Estimates for ideal, clean interfaces

{"compound": "RbCl(110) grown on Si(110)", "method": "ML-estimated r²SCAN+rVV10", "ideal work of separation [J/m²]": 0.34}